Machine-learning estimates, not calculations

estimated r2SCAN+rVV10 gives a hexagonal Hf(0001)/tetragonal AgInSe<sub>2</sub>(103) junction (remark: this method failed a lab check: work of separation) a work of separation of 2.72 J/m². estimated r2SCAN+rVV10 predicts that P4/nmm HfSiS(001) on P42/mnm RuO2(101) has a work of separation of 0.73 J/m². estimated r2SCAN+rVV10 predicts that a cubic RbF(100)/tetragonal HfO<sub>2</sub>(100) junction has a work of separation of 0.98 J/m². estimated r2SCAN+rVV10 predicts that a cubic SrMg(111)/monoclinic MnPS<sub>3</sub>(001) junction (remark: this method failed a lab check: work of separation) has a work of separation of 1.14 J/m². estimated r2SCAN+rVV10 gives a B20 PdGa(110)/hexagonal TaB<sub>2</sub>(10-11) junction a work of separation of 2.39 J/m². estimated r2SCAN+rVV10 gives a tetragonal V<sub>5</sub>Si<sub>3</sub>(110)/C15 ScNi<sub>2</sub>(100) junction a work of separation of 4.45 J/m². estimated r2SCAN+rVV10 gives Pm-3m PrHg(111) on F-43m SiC(111)B (remark: this method failed a lab check: work of separation) a work of separation of 3.22 J/m². estimated r2SCAN+rVV10 predicts that a CuZn(110) coating on HfO<sub>2</sub>(100) (polar orthorhombic hafnia structure) (remark: this method failed a lab check: a work of adhesion's change between two substrates) has a work of separation of 0.96 J/m². estimated r2SCAN+rVV10 predicts that a tetragonal TlAlF<sub>4</sub>(001)/triclinic HfZrO<sub>4</sub>(001) [baddeleyite (001)] junction has a work of separation of 0.45 J/m². estimated r2SCAN+rVV10 predicts that a cubic AcH<sub>2</sub>(110)/tetragonal Co<sub>2</sub>B(101) junction has a work of separation of 1.99 J/m². estimated r2SCAN+rVV10 gives Fm-3m TaN(100) on Fm-3m ZrO2(111) (remark: this method failed a lab check: work of separation) a work of separation of 1.74 J/m². estimated r2SCAN+rVV10 predicts that C2/m Pt3Si(11-1) on Fm-3m Mg2Sn(111) (remark: this method failed a lab check: work of separation) has a work of separation of 2.15 J/m².